A fitted model's guesses for real and hypothetical materials (not first-principles results):

| Compound | Method | Remark | φ_Bn [eV] |
|---|---|---|---|
| interface between copper dialuminide and silicon (110) | ML-r²SCAN with HSE06 band edges | this method failed a lab check | 0.62 |
| interface between NiBi₂ and aluminum phosphide (110) | ML-r²SCAN with HSE06 band edges | this method failed a lab check | 0.81 |
| interface between YRh₅ and silicon (111), with Se segregation | ML-r²SCAN with HSE06 band edges | this method failed a lab check | 0.48 |
| interface between Nb₃Sb and diamond (100) | ML-r²SCAN with HSE06 band edges | this method failed a lab check | 3.88 |
| interface between zirconium trialuminide and zinc oxide (0001) | ML-r²SCAN with HSE06 band edges | this method failed a lab check | -0.76 |
| PdGa on GaN(0001) | ML-r²SCAN with HSE06 band edges | this method failed a lab check | 1.16 |
| interface between nickel disilicide and diamond (100) | ML-r²SCAN with HSE06 band edges | this method failed a lab check | 4.56 |
| interface between BeCu and 6H-SiC (0001̄) | ML-r²SCAN with HSE06 band edges | this method failed a lab check | 1.75 |
| interface between gadolinium hexaboride and indium arsenide (110) | ML-r²SCAN with HSE06 band edges | this method failed a lab check; 4f levels left out | -0.55 |
| interface between PdCu₃ and zinc oxide (101̄0) | ML-r²SCAN with HSE06 band edges | this method failed a lab check | 0.39 |
| VCoSi on InGaAs2(001) | ML-r²SCAN with HSE06 band edges | this method failed a lab check | -0.02 |
| interface between cobalt monosilicide and β-Ga₂O₃ (2̄01) | ML-r²SCAN with HSE06 band edges | this method failed a lab check | -0.04 |
| Ti2Pd on β-Ga2O3(001) | ML-r²SCAN with HSE06 band edges | this method failed a lab check | -0.11 |
| interface between V₃Sb and H-terminated diamond (100) | ML-r²SCAN with HSE06 band edges | this method failed a lab check | 4.91 |
| interface between Ta₂AlC and diamond (111) | ML-r²SCAN with HSE06 band edges | this method failed a lab check | 4.45 |
| interface between ZrRu₂ and boron arsenide (001) | ML-r²SCAN with HSE06 band edges | this method failed a lab check | 1.10 |
| interface between VPt₃ and AlGaN₂ (0001̄) | ML-r²SCAN with HSE06 band edges | this method failed a lab check | 2.30 |
| interface between ScCu and silicon (100), with Ge segregation | ML-r²SCAN with HSE06 band edges | this method failed a lab check | 0.12 |
| interface between La₃In and gallium nitride (0001̄) | ML-r²SCAN with HSE06 band edges | this method failed a lab check | 0.73 |
| interface between pentavanadium trisilicide and InAlAs₂ (110) | ML-r²SCAN with HSE06 band edges | this method failed a lab check | 0.41 |
| interface between Zr₂Pd and 4H-SiC (0001̄) | ML-r²SCAN with HSE06 band edges | this method failed a lab check | 1.21 |
| interface between ZrAg and germanium (110) | ML-r²SCAN with HSE06 band edges | this method failed a lab check | 0.55 |
| interface between NiGa and 3C-SiC (100) | ML-r²SCAN with HSE06 band edges | this method failed a lab check | 0.72 |
| interface between ZrOs and aluminum nitride (0001̄) | ML-r²SCAN with HSE06 band edges | this method failed a lab check | 2.60 |
| interface between Cr₃Ge and cadmium sulfide (0001̄) | ML-r²SCAN with HSE06 band edges | this method failed a lab check | 0.35 |
| interface between ScRh and silicon (111), with Pt segregation | ML-r²SCAN with HSE06 band edges | this method failed a lab check | 0.40 |
| interface between NbNi₃ and silicon (110), with Sc segregation | ML-r²SCAN with HSE06 band edges | this method failed a lab check | 0.40 |
| interface between nickel disilicide and 6H-SiC (0001̄) | ML-r²SCAN with HSE06 band edges | this method failed a lab check | 1.05 |
| interface between erbium arsenide and AlGaN₂ (0001) | ML-r²SCAN with HSE06 band edges | this method failed a lab check; 4f levels left out | 1.40 |
| ZrGa on Ge(001) | ML-r²SCAN with HSE06 band edges | this method failed a lab check | 0.47 |
| interface between BeCu and cadmium telluride (001) | ML-r²SCAN with HSE06 band edges | this method failed a lab check | 0.36 |
| interface between gold diantimonide and 6H-SiC (0001) | ML-r²SCAN with HSE06 band edges | this method failed a lab check | 1.07 |